# Estimates from a network trained on simulations for materials that may not exist

cesium thorate (Cmcm) / ML-HSE06 hybrid DFT / electronic contribution to the dielectric constant 3.27
Cu2OF2 (Fddd) / ML-HSE06 hybrid DFT / electronic contribution to the dielectric constant 3.00
CsDyS4 (P-43m) / ML-HSE06, on the structure from r²SCAN+rVV10 / optical dielectric constant ε∞ calculated with HSE06 4.77
YGa3(BO3)4 (R32) / ML-r²SCANh / electronic contribution to the dielectric constant 3.22
BaCe2MnSe5 (I4/mcm) / ML-r²SCAN and PBEsol+U / electronic contribution to the dielectric constant 8.1
Ta2TeW2Se6S (P-1) / ML-r2SCAN meta-GGA / optical dielectric constant calculated with r2SCAN 12.8
K4Mg3Cl10 (I4/mmm) / ML-r2SCAN meta-GGA / optical dielectric constant calculated with r2SCAN 2.57
Ca2FeTaO6 (P2_1/m) / ML-r²SCAN+U / electronic contribution to the dielectric constant 4.97